Zr2Cs3Cl9 in Cmc2_1, orthorhombic | ML-r2SCAN+U+rVV10 | phonon contribution to the Helmholtz free energy (T = 100 K) 17.4 meV/atom
In4SiB7Ir7Rh in Cmmm, orthorhombic | ML-r2SCAN | phonon contribution to the Helmholtz free energy (T = 100 K) 49.1 meV/atom
Al2Pd2La in P4/nmm, tetragonal | ML-r2SCAN | phonon contribution to the Helmholtz free energy (T = 100 K) 23.6 meV/atom
In2Zn3BNO6 in Imm2, orthorhombic | ML-r2SCAN | phonon contribution to the Helmholtz free energy (T = 100 K) 70.9 meV/atom
CuCdO2 in Pca21 | ML-r2SCAN | phonon contribution to the Helmholtz free energy (T = 100 K) 49.6 meV/atom
Co4SnPdO8 in C2/m | ML-r2SCAN | phonon contribution to the Helmholtz free energy (T = 100 K) 65.5 meV/atom
K8CaSc6GeS16 in P2/m | ML-r2SCAN+rVV10 | phonon contribution to the Helmholtz free energy (T = 100 K) 32.7 meV/atom
MnGeTe5S2 in P-1, triclinic | ML-r2SCAN+rVV10 | phonon contribution to the Helmholtz free energy (T = 100 K) 17.2 meV/atom
HfSb in P63/mmc | ML-r2SCAN | phonon contribution to the Helmholtz free energy (T = 100 K) 16.7 meV/atom
InTl5DyH2Cl7 in P-3m1, trigonal | ML-r2SCAN+rVV10 | phonon contribution to the Helmholtz free energy (T = 100 K) 26.3 meV/atom
MoO2Po in P-1, triclinic | ML-r2SCAN+U | phonon contribution to the Helmholtz free energy (T = 100 K) 46.7 meV/atom
Y2BaSi3O10 in P2_1/m, monoclinic | ML-r2SCAN | phonon contribution to the Helmholtz free energy (T = 100 K) 80.6 meV/atom